About these data: all values are estimated by a machine-learned model of the named method and are neither calculated nor measured. Some random noise has been added.

Method: ML-predicted HSE06; property: neutral complex binding energy; structure: Cd occupying one Ge site and O on the Ge sublattice on neighbouring sites in Ge (Fd-3m); value: about 2.05 eV.
Our ML-predicted HSE06 estimate of the binding energy for a pair of adjacent defects in Ge (Fd-3m) comprising F at an interstitial site and substitutional Ba on the Ge site (remark: all defects neutral) is 1.7 eV.
With exchange and correlation described by ML-predicted HSE06, the trap binding energy (last interstitial only, all species neutral, positive if trapped) for the complex formed when one Mo atom in an interstitial position joins a single Sn2V defect in silicon is 2.4 eV.
For the Mn_i defect bound to the Mg4V cluster in Si (remark: all defects neutral), the ML-predicted HSE06 incremental interstitial binding energy is 2.5 eV.
For the defect binding energy (pair and separate parts all uncharged, positive means bound) of a complex of Se occupying one Ge site and a single F interstitial at nearest-neighbour separation in SiGe, ordered as zinc blende (the real alloy is random), ML-predicted HSE06 yields about 2.0 eV.
The interstitial-to-cluster binding energy obtained with ML-predicted HSE06 for interstitial Ag attached to a vacant site bordered by four Sn in substitutional positions in germanium (remark: all defects neutral) is 1.86 eV.
The defect-defect binding energy for interstitial Ti as a nearest neighbour of an extra Na atom between lattice sites in germanium (remark: all defects neutral), according to ML-predicted HSE06, is 0.8 eV.
Note that the ML-predicted HSE06 neutral binding energy (referenced to the two isolated neutral defects, positive if pairing is favoured) for the Cl interstitial paired with an extra Zn atom between lattice sites at nearest-neighbour distance in Ge (Fd-3m) is 0.6 eV.
The neutral complex binding energy obtained with ML-predicted HSE06 for a pair of adjacent defects in SiGe comprising one Ni atom in place of a host Ge atom and the Ni-on-Si substitution is 0.0 eV.
Density functional theory with ML-predicted HSE06 puts the interstitial detachment energy (cost of moving the added interstitial far from the cluster, all species neutral) for the complex formed when one Sc atom in an interstitial position joins a cluster of two Zn substituted next to a vacancy in Si (Fd-3m) at 3.1 eV.
This section concerns interstitial Co next to the Al_i defect in SiGe (remark: all defects neutral), whose defect-defect binding energy in ML-predicted HSE06 is about 1.43 eV.
Turning to an extra Na atom between lattice sites added to a monovacancy with three Al substituted in its first shell in germanium, the ML-predicted HSE06 trap binding energy (last interstitial only, all species neutral, positive if trapped) amounts to 0.99 eV.
Here the association energy (energy released on pairing, with all species neutral) for one Se atom in place of a host Ge atom adjacent to the Se_Si substitutional defect in SiGe is given by ML-predicted HSE06 as about 1.7 eV.
At the ML-predicted HSE06 level, the defect-pair binding energy for the nearest-neighbour configuration of Ba substituting for Ge and a single Ga atom replacing Si in SiGe (remark: all defects neutral) is 1.1 eV.
For the trapping energy (energy released when the neutral cluster binds one more neutral interstitial) for an extra Ti atom between lattice sites bound to a vacancy whose nearest neighbours include three Te in germanium, the ML-predicted HSE06 value is about 2.0 eV.
For the dopant-decorated vacancy Te3SV in Ge (Fd-3m), the ML-predicted HSE06 full dissociation energy (cost of separating the cluster into a vacancy and individual dopants, all neutral) is about 9.2 eV.
Our ML-predicted HSE06 estimate of the defect-pair binding energy (all species neutral, positive for attraction) for the nearest-neighbour configuration of a single C interstitial and Ru substituting for Si in silicon is 1.9 eV.
Result for a single Re atom replacing Si directly beside one Cr atom in place of a host Si atom in SiGe, ML-predicted HSE06 level, pair stabilization energy (energy saved by combining two neutral defects into a neutral complex): 0.5 eV.
